{"compound": "HfZrAl5Cu4Mo8", "space_group": "Cc, no. 9", "method": "ML-DFT (r2SCAN)", "lowest plasma frequency [eV]": 1.8}
{"compound": "La2Pd3Zn4In", "space_group": "P-4m2, no. 115", "method": "ML-DFT (r2SCAN)", "lowest plasma frequency [eV]": 3.0}
{"compound": "Pd5Au2Al", "space_group": "I4/mmm, no. 139", "method": "ML-DFT (r2SCAN)", "lowest plasma frequency [eV]": 4.0}
{"compound": "TaGaAl2", "space_group": "P4/mmm, no. 123", "method": "ML-DFT (r2SCAN)", "lowest plasma frequency [eV]": 4.6}
{"compound": "Y4CaPd2Ga", "space_group": "R-3m, no. 166", "method": "ML-DFT (r2SCAN)", "lowest plasma frequency [eV]": 2.7}
{"compound": "Ag2MnV2Au6", "space_group": "C2/m, no. 12", "method": "ML-DFT (r2SCAN)", "lowest plasma frequency [eV]": 2.5}
{"compound": "NdAgPb", "space_group": "P63mc, no. 186", "method": "ML-DFT (r2SCAN)", "lowest plasma frequency [eV]": 1.1}
{"compound": "Sc2PdSi3", "space_group": "Cm, no. 8", "method": "ML-DFT (r2SCAN)", "lowest plasma frequency [eV]": 2.8}